ML-DFT-r2SCAN predicts that Ba<sub>8</sub>Hf [I4/mmm] has a formation enthalpy of 0.1 eV atom⁻¹. ML-DFT-r2SCAN gives Li<sub>3</sub>Ag<sub>7</sub>Sn<sub>2</sub> [Fmmm] a plasma energy of 5.5 eV. ML-r²SCAN+rVV10 with HSE06 band edges predicts that an Ir<sub>2</sub>Si(001)/Li<sub>3</sub>Sb(110) Schottky contact, fit 2 (remark: this method failed a lab check) has an n-type Schottky barrier height of 0.6 eV. ML-DFT-r2SCAN predicts that Ti<sub>6</sub>V<sub>3</sub>Pd<sub>8</sub>Rh<sub>4</sub>Au<sub>3</sub> [R-3m] has a plasma energy of 2.2 eV.